Neural-network predictions for materials that may not exist (not calculations):

amorphous (SiO2)0.544(P2O5)0.184(B2O3)0.177(BaO)0.095 by ML-r2SCAN meta-GGA (remark: a learned potential made the glass) -> static relative permittivity 4.71
amorphous In51As13S36 by ML-r2SCAN meta-GGA (remark: a learned potential made the glass) -> static relative permittivity 21.7